## Sr2AuScO4 (space group P4/mmm, tetragonal)
ML-r2SCAN shifted to the HSE06 gap results
index of refraction at 589 nm: 2.16

## Na2MnF6 (space group P-3m1, trigonal)
ML-r2SCAN+U shifted to the HSE06 gap results
index of refraction at 589 nm: 1.58

## C32H32S2O3 (space group C2)
ML-r2SCAN+rVV10 shifted to the HSE06 gap results
index of refraction at 589 nm: 1.83

## CaAg2SnS4 (space group I222, orthorhombic)
ML-r2SCAN+rVV10 shifted to the HSE06 gap results
index of refraction at 589 nm: 2.68

## Ge5H6OS (space group P2_12_12_1, orthorhombic)
ML-r2SCAN+rVV10 shifted to the HSE06 gap results
index of refraction at 589 nm: 2.43

## Y2MnO2Se2 (space group Pmn2_1, orthorhombic)
ML-r2SCAN shifted to the HSE06 gap results
index of refraction at 589 nm: 2.54

## Cs2(SH)I (space group P2_1/m, monoclinic)
ML-r2SCAN+rVV10 shifted to the HSE06 gap results
index of refraction at 589 nm: 1.79

## Mg2PO2(GeO3) (space group Pbam, orthorhombic)
ML-r2SCAN+U shifted to the HSE06 gap results
index of refraction at 589 nm: 1.79